Task: estimate the ML-r²SCAN+rVV10 with HSE06 band edges result for Ta(100) deposited on BAsO$_4$(100) (remark: this method failed a lab check).
Answer: n-type SBH 1.8 eV